Formula	Space group	Theory	Young's modulus [GPa]
Rh37Bi2	P-3	ML-r²SCAN	301
orthorhombic Ti₄WN₅	Immm	ML-r²SCAN+rVV10	473
Ag2TeSe3	Immm	ML-r²SCAN	61
trigonal Ca₂YbGaPt₄W	P-3m1	ML-r²SCAN	102
K4Cu4Se3S4N	I212121	ML-r²SCAN	34.0
hexagonal PaIr₂Sn	P6₃/mmc	ML-r²SCAN	145
orthorhombic VAuMg	Pnma	ML-r²SCAN	110
tetragonal ordered Mg₀.₅Hg₀.₅Ag	I-4m2	ML-r²SCAN	61